These calculated values have been blurred a little, so none is exact

approximate HSE06 gives H<sub>i</sub>–La<sub>Hf</sub> in ferroelectric orthorhombic HfO<sub>2</sub> a transition level above valence band (0/-2) of 3.64 eV.

approximate HSE06 predicts that Li<sub>Ga</sub>–As<sub>N</sub> in GaN (remark: As_N–Li_Ga(+2) can rearrange into a lower defect; As_N–Li_Ga(+2) has rearranged away from the named sites; As_N–Li_Ga can rearrange into a lower defect) has a transition level above valence band (+2/+1) of 1.12 eV.